Mo6Zn7O24 [P-1]
functional: ML-r²SCAN+U
electron effective mass m*: 11.3 mₑ

CoIn4Nb5Ca3O20 [C2]
functional: ML-r²SCAN+U
electron effective mass m*: 2.36 mₑ

NaClO3 [P213]
functional: ML-DFT (r2SCAN)
electron effective mass m*: 7.8 mₑ

C9H9BrCuN5 [P-1]
functional: ML-r²SCAN+rVV10
electron effective mass m*: 6.1 mₑ

RuBaLiF6 [P21/c]
functional: ML-DFT (r2SCAN)
electron effective mass m*: 37 mₑ

Zn5Lu2Se3S5 [P3m1]
functional: ML-r²SCAN+rVV10
electron effective mass m*: 0.49 mₑ

barium bromosilicate [C2/c]
functional: ML-r²SCAN+rVV10
electron effective mass m*: 0.47 mₑ

LiKCsBr3 [Cmcm]
functional: ML-r²SCAN+rVV10
electron effective mass m*: 0.39 mₑ

Sr2La2SiGe3O13 [C2/c]
functional: ML-DFT (r2SCAN)
electron effective mass m*: 0.50 mₑ

TcClF3 [I4mm]
functional: ML-r²SCAN+rVV10
electron effective mass m*: 7.2 mₑ

C6H12O4·H2O [C2]
functional: ML-r²SCAN+rVV10
electron effective mass m*: 3.4 mₑ

B2O3 [Cmc21]
functional: ML-DFT (r2SCAN)
electron effective mass m*: 0.68 mₑ

Ni3MgO4 [P4/mmm]
functional: ML-r²SCAN+U
electron effective mass m*: 1.63 mₑ

CrCsP2S7 [C2]
functional: ML-DFT (r2SCAN)
electron effective mass m*: 5.3 mₑ

InTi8YSi8O31 [P1]
functional: ML-r²SCAN+U
electron effective mass m*: 26.8 mₑ

Ta2SrBaO7 [P-1]
functional: ML-r²SCAN+rVV10
electron effective mass m*: 0.99 mₑ

HfRuZn4 [F-43m]
functional: ML-DFT (r2SCAN)
electron effective mass m*: 1.15 mₑ

Al14Gd4Ca8Si5O45 [P21/c]
functional: ML-DFT (r2SCAN)
electron effective mass m*: 11.0 mₑ

CsNdSe2 [R-3m]
functional: ML-r²SCAN+rVV10
electron effective mass m*: 0.49 mₑ

PuYbRa2O6 [Fm-3m]
functional: ML-r²SCAN+U
electron effective mass m*: 30 mₑ

In2MgCl6 [R3]
functional: ML-r²SCAN+rVV10
electron effective mass m*: 1.00 mₑ

RhZnSr2O6 [P21/c]
functional: ML-DFT (r2SCAN)
electron effective mass m*: 2.01 mₑ

Sr2Cu4Sn3GeS10 [I4/m]
functional: ML-DFT (r2SCAN)
electron effective mass m*: 0.60 mₑ

NaLi7Mg4Cu4F24 [P21/c]
functional: ML-DFT (r2SCAN)
electron effective mass m*: 37 mₑ

La4Si3O12 [R-3]
functional: ML-DFT (r2SCAN)
electron effective mass m*: 11.4 mₑ

SrAgPdF8 [P-1]
functional: ML-DFT (r2SCAN)
electron effective mass m*: 21.2 mₑ

Ca2SnON2 [P-3m1]
functional: ML-r²SCAN+rVV10
electron effective mass m*: 0.34 mₑ

ZnCoKH6 [P312]
functional: ML-DFT (r2SCAN)
electron effective mass m*: 1.24 mₑ

GaV3Al2Hf3O18 [P312]
functional: ML-DFT (r2SCAN)
electron effective mass m*: 5.0 mₑ

Hg3Rb2F8 [C2/m]
functional: ML-DFT (r2SCAN)
electron effective mass m*: 0.65 mₑ

SnRbF3 [P21/c]
functional: ML-DFT (r2SCAN)
electron effective mass m*: 1.13 mₑ

Ge6Bi3B3O14F2 [P-4]
functional: ML-DFT (r2SCAN)
electron effective mass m*: 1.07 mₑ